| Compound | Functional | Remark | CBO (second layer relative to the first layer) [eV] |
|---|---|---|---|
| AlSb/AlAs on InAs(001) | ML-HSE06 + SOC | this method failed a lab check | -0.6 |
| junction between AlSb and Hg<sub>0.3125</sub>Zn<sub>0.6875</sub>Se<sub>0.125</sub>Te<sub>0.875</sub>, coherently strained to (001)-oriented AlAs<sub>0.25</sub>Sb<sub>0.75</sub> | ML-HSE06 + SOC | this method failed a lab check | -0.5 |
| junction between GaAsSb (Sb fraction 0.1875) and Si<sub>0.21875</sub>Ge<sub>0.75</sub>Sn<sub>0.03125</sub>, coherently strained to (001)-oriented GaAs | ML-HSE06 + SOC | this method failed a lab check | 0.1 |
| junction between In<sub>0.25</sub>Al<sub>0.125</sub>Ga<sub>0.625</sub>As and AlAsSb (Sb fraction 0.125), coherently strained to (001)-oriented GaAs | ML-HSE06 + SOC | this method failed a lab check | 0.2 |
| AlAs0.9375P0.0625/Ge on Si(001) | ML-HSE06 + SOC | this method failed a lab check | 0.3 |
| junction between InGaAs (In fraction 0.375) and Al<sub>0.0625</sub>Ga<sub>0.9375</sub>As<sub>0.125</sub>P<sub>0.875</sub>, coherently strained to (110)-oriented Si | ML-HSE06 + SOC | this method failed a lab check | 0.5 |
| junction between InGaAs (In fraction 0.1875) and GaAsSb (Sb fraction 0.125), coherently strained to (001)-oriented GaP | ML-HSE06 + SOC | this method failed a lab check | 0.1 |
| junction between AlGaP (Al fraction 0.25) and In<sub>0.5</sub>Al<sub>0.3125</sub>Ga<sub>0.1875</sub>P, coherently strained to (001)-oriented InP | ML-HSE06 + SOC | this method failed a lab check | 0.3 |
| AlSb/In0.1875Al0.3125Ga0.5Sb on GaSb(110) | ML-HSE06 + SOC | this method failed a lab check | -0.2 |
| junction between In<sub>0.6875</sub>Al<sub>0.125</sub>Ga<sub>0.1875</sub>As<sub>0.1875</sub>P<sub>0.8125</sub> and Al<sub>0.625</sub>Ga<sub>0.375</sub>As<sub>0.75</sub>Sb<sub>0.25</sub>, coherently strained to (001)-oriented InP | ML-HSE06 + SOC | this method failed a lab check | 0.5 |
| In0.75Al0.25As0.5625P0.4375/In0.125Al0.875P on GaAs(001) | ML-HSE06 + SOC | this method failed a lab check | -0.1 |
| junction between InAlAs (In fraction 0.9375) and ZnMgSe (Zn fraction 0.125), coherently strained to (001)-oriented In<sub>0.25</sub>Al<sub>0.75</sub>Sb | ML-HSE06 + SOC | this method failed a lab check | 1.2 |